Q: What does ML-r²SCAN+rVV10 with HSE06 band edges give for Dy2O3(110) [Ia-3] on top of La2O2S(0001) [P-3m1] (remark: 4f levels left out)?
A: The hole barrier from Dy2O3 into La2O2S is -0.92 eV.

Task: estimate the ML-r²SCAN+rVV10 with HSE06 band edges result for R3m BaTiO3(11-20) on I-4 Cu2ZnSnS4(001), fit 2.
Answer: hole barrier from BaTiO3 into Cu2ZnSnS4 -2.52 eV

Task: estimate the ML-r²SCAN+rVV10 with HSE06 band edges result for PbZrO3(011) [Pbam] on top of RbNdS2(10-14) [R-3m] (remark: 4f levels left out).
Answer: hole barrier from PbZrO3 into RbNdS2 -0.85 eV

Task: estimate the ML-r²SCAN+rVV10 with HSE06 band edges result for Cd2GeAs4(001) [Pnma] on top of Mg2Sn(110) [Fm-3m].
Answer: hole barrier from Cd2GeAs4 into Mg2Sn -0.47 eV

Task: estimate the ML-r²SCAN+rVV10 with HSE06 band edges result for Mg2Ge(111) [Fm-3m] on top of La2O2S(0001) [P-3m1], coincidence cell 3.
Answer: hole barrier from Mg2Ge into La2O2S 3.14 eV

Q: What does ML-r²SCAN+rVV10 with HSE06 band edges give for ZrCl2(0001) [R3m] on top of GaS(0001) [P63/mmc]?
A: The hole barrier from ZrCl2 into GaS is 1.60 eV.

Task: estimate the ML-r²SCAN+rVV10 with HSE06 band edges result for BeF2(10-11) [P3121] on top of InSe(0001) [P63/mmc].
Answer: hole barrier from BeF2 into InSe -6.47 eV

Q: What does ML-r²SCAN+rVV10 with HSE06 band edges give for P-4m2 InGaP2(100) [zincblende (110)] on Pnna GeAsSe(001)?
A: The hole barrier from InGaP2 into GeAsSe is 0.80 eV.

Task: estimate the ML-r²SCAN+rVV10 with HSE06 band edges result for BaSiN2(010) [Cmce] on top of GaN(110) [F-43m].
Answer: hole barrier from BaSiN2 into GaN 1.65 eV

Q: What does ML-r²SCAN+rVV10 with HSE06 band edges give for F-43m GaN(110) on I41/a NbO2(100)?
A: The hole barrier from GaN into NbO2 is -1.38 eV.

Task: estimate the ML-r²SCAN+rVV10 with HSE06 band edges result for InPO4(011) [Cmcm] on top of HfO2(001) [Pbca], coincidence cell 3.
Answer: hole barrier from InPO4 into HfO2 0.25 eV

Task: estimate the ML-r²SCAN+rVV10 with HSE06 band edges result for Si3Ge(112) [P-4m2] [diamond structure (110)] on top of LaBO3(101) [Pnma].
Answer: hole barrier from Si3Ge into LaBO3 3.58 eV

Q: What does ML-r²SCAN+rVV10 with HSE06 band edges give for PbS(110) [Fm-3m] on top of CaSe(100) [Fm-3m]?
A: The hole barrier from PbS into CaSe is 0.80 eV.

Q: What does ML-r²SCAN+rVV10 with HSE06 band edges give for ZrGeO4(001) [I41/a] on top of AgAlS2(101) [I-42d]?
A: The hole barrier from ZrGeO4 into AgAlS2 is -2.99 eV.

Task: estimate the ML-r²SCAN+rVV10 with HSE06 band edges result for Fm-3m BaF2(111) on F-43m GaAs(110).
Answer: hole barrier from BaF2 into GaAs -5.58 eV

Task: estimate the ML-r²SCAN+rVV10 with HSE06 band edges result for InNbO4(110) [P2/c] on top of Ga2O3(100) [C2/m], coincidence cell 2.
Answer: hole barrier from InNbO4 into Ga2O3 -0.12 eV

Q: What does ML-r²SCAN+rVV10 with HSE06 band edges give for RbF(100) [Fm-3m] on top of CsPbCl3(010) [Pnma]?
A: The hole barrier from RbF into CsPbCl3 is -3.45 eV.

Q: What does ML-r²SCAN+rVV10 with HSE06 band edges give for BN(110) [F-43m] on top of LiRhO2(10-14) [R-3m]?
A: The hole barrier from BN into LiRhO2 is -1.03 eV.

Q: What does ML-r²SCAN+rVV10 with HSE06 band edges give for Fm-3m CaSe(100) on Pnma CsPbBr3(010)?
A: The hole barrier from CaSe into CsPbBr3 is 0.17 eV.

Task: estimate the ML-r²SCAN+rVV10 with HSE06 band edges result for Fm-3m NaCl(100) on Fd-3m Si(110).
Answer: hole barrier from NaCl into Si -3.40 eV

Q: What does ML-r²SCAN+rVV10 with HSE06 band edges give for BaZrO3(100) [Pm-3m] on top of ZnTe(110) [F-43m]?
A: The hole barrier from BaZrO3 into ZnTe is -2.02 eV.

Task: estimate the ML-r²SCAN+rVV10 with HSE06 band edges result for Cs2PtCl6(111) [Fm-3m] on top of BaAgSb(10-12) [P63/mmc].
Answer: hole barrier from Cs2PtCl6 into BaAgSb -2.73 eV

Task: estimate the ML-r²SCAN+rVV10 with HSE06 band edges result for CaNb2O6(110) [Pbcn] on top of CaPtO3(110) [Cmcm].
Answer: hole barrier from CaNb2O6 into CaPtO3 -1.85 eV

Task: estimate the ML-r²SCAN+rVV10 with HSE06 band edges result for YAlO3(001) [Pnma] on top of SbI3(01-12) [R-3].
Answer: hole barrier from YAlO3 into SbI3 -1.76 eV

Q: What does ML-r²SCAN+rVV10 with HSE06 band edges give for SrMoO4(001) [I41/a] on top of SrTiO3(100) [Pm-3m]?
A: The hole barrier from SrMoO4 into SrTiO3 is -1.65 eV.

Task: estimate the ML-r²SCAN+rVV10 with HSE06 band edges result for P4/nmm BaHfN2(001) on P-4m2 AlInAs2(100) [zincblende (110)], fit 2.
Answer: hole barrier from BaHfN2 into AlInAs2 0.79 eV

Q: What does ML-r²SCAN+rVV10 with HSE06 band edges give for Ba3GeO(010) [Pnma] on top of GdTaO4(001) [P2/c] (remark: 4f levels left out)?
A: The hole barrier from Ba3GeO into GdTaO4 is 4.91 eV.

Task: estimate the ML-r²SCAN+rVV10 with HSE06 band edges result for Lu2WO6(101) [P2/c] on top of ZnGeN2(100) [Pna21].
Answer: hole barrier from Lu2WO6 into ZnGeN2 -1.82 eV

Q: What does ML-r²SCAN+rVV10 with HSE06 band edges give for ZnAl2O4(110) [Fd-3m] on top of Cu2ZnSnS4(100) [I-4]?
A: The hole barrier from ZnAl2O4 into Cu2ZnSnS4 is -2.65 eV.

Q: What does ML-r²SCAN+rVV10 with HSE06 band edges give for CdTe(100) [F-43m] on top of InGaSb2(100) [P-4m2] [zincblende (110)]?
A: The hole barrier from CdTe into InGaSb2 is -0.85 eV.

Q: What does ML-r²SCAN+rVV10 with HSE06 band edges give for BaF2(110) [Fm-3m] on top of BaPdS2(110) [Cmcm], coincidence cell 2?
A: The hole barrier from BaF2 into BaPdS2 is -4.93 eV.

Q: What does ML-r²SCAN+rVV10 with HSE06 band edges give for Pb2O3(100) [P21/c] on top of Sr2Nb2O7(010) [Cmc21]?
A: The hole barrier from Pb2O3 into Sr2Nb2O7 is 1.29 eV.